| Compound | Space group | Method | Estimated minimum vertical gap between the valence and conduction bands [eV] |
|---|---|---|---|
| Ba1 Ge3 O9 Ra2 | P-1 | ML-r²SCAN | 4.01 |
| silver indium fluoride Ag2InF5 | Pnma | ML-HSE06 | 2.85 |
| Cs2RbRhI6 | P-3m1 | ML-HSE06 | 2.31 |
| C1 Ca1 O5 Sr2 | I4/m | ML-r²SCAN | 4.53 |
| Na1 Sb1 Se4 Zn1 | I-4 | ML-r2SCAN+rVV10 | 1.77 |
| Ba3GeSe4 | P42/mnm | ML-HSE06 | 2.04 |
| thallium cadmium zirconium telluride Tl2CdZrTe4 | I-42m | ML-r2SCAN+rVV10 | 1.48 |
| K3Ca2SbO6 | C2/m | ML-HSE06 | 4.65 |
| Ti2GeO6 | P321 | ML-r2SCAN+rVV10 | 2.78 |
| As3 Mo2 Se1 Si3 Te3 | P-6 | ML-HSE06 | 1.41 |
| Ag2 Cs2 Ga1 Rb1 Te4 | P21/c | ML-r2SCAN+rVV10 | 1.63 |
| lutetium tungstate | P21/c | ML-r²SCAN | 4.50 |